Machine-learning estimates, not calculations

wurtzite GaN, substitutional Hf on the Ga site paired with substitutional Nb on the Ga site by ML-predicted HSE → binding energy (positive if they attract) (Hf_Ga(+1) + Nb_Ga(0) + e⁻ → Hf_Ga–Nb_Ga(0)) 0.34 eV
alpha-quartz SiO₂ [P3₂21, No. 154], substitutional I on the O site paired with interstitial Fe by estimated HSE → binding energy (positive if they attract) (I_O(0) + Fe_i(0) → I_O–Fe_i(0)) 0.73 eV
HfZrO₄ [Pc, No. 7], substitutional Ba on the Hf site paired with substitutional Mg on the Zr site, ordered arrangement of the alloy atoms by ML-HSE → binding energy (positive if they attract) (Ba_Hf(0) + Mg_Zr(-2) → Ba_Hf–Mg_Zr(-2)) 1.1 eV
monoclinic ZrO₂ [P2₁/c, No. 14], substitutional Ba on the Zr site paired with substitutional P on the O site by ML-predicted HSE → binding energy (positive if they attract) (Ba_Zr(-2) + P_O(+5) → Ba_Zr–P_O(+3)) 3.49 eV
cubic Sc2O3 [Ia-3], K on Sc's site next to N on O's site by estimated HSE → binding energy (positive if they attract) (K_Sc(-2) + N_O(0) → K_Sc–N_O(-2)) 0.26 eV
HfO₂ [Pca2₁, No. 29], substitutional Sc on the Hf site paired with interstitial F by ML-estimated HSE → binding energy (positive if they attract) (Sc_Hf(0) + F_i(0) → Sc_Hf–F_i(0)) 0.97 eV
3C-SiC [F-43m], B on Si's site next to Zn on C's site by ML-predicted HSE → binding energy (positive if they attract) (between neutral defects) 2.48 eV
wurtzite AlN [P63mc], Sr on Al's site next to interstitial Na by ML-HSE → binding energy (positive if they attract) (Sr_Al(-1) + Na_i(+1) → Sr_Al–Na_i(0)) 0.84 eV
α-Al2O3 [R-3c], Fe on Al's site next to Si on Al's site by ML-estimated HSE → binding energy (positive if they attract) (between neutral defects) 4.03 eV
periclase (MgO), substitutional Cl on the O site paired with interstitial Cu by surrogate HSE → binding energy (positive if they attract) (Cl_O(+1) + Cu_i(+1) → Cl_O–Cu_i(+2)) -0.17 eV
h-BN [P63/mmc], C on N's site next to Zr on B's site by ML-estimated HSE → binding energy (positive if they attract) (C_N(-1) + Zr_B(+1) → C_N–Zr_B(0)) 1.79 eV
beta-Ga₂O₃, substitutional P on the O site paired with substitutional Zr on the Ga site by ML-estimated HSE → binding energy (positive if they attract) (P_O(+3) + Zr_Ga(+1) → P_O–Zr_Ga(+4)) -1.33 eV